Machine-learning estimates, not calculations

ZrSi (010) (Cmcm)/CuAl2 (101) (I4/mcm) by ML-predicted r2SCAN+rVV10 => work of separation per unit area 2.49 J m-2
LaCu2 (10-11) (P6/mmm)/ScPd3 (110) (Pm-3m) by ML-predicted r2SCAN+rVV10 => work of separation per unit area 3.41 J m-2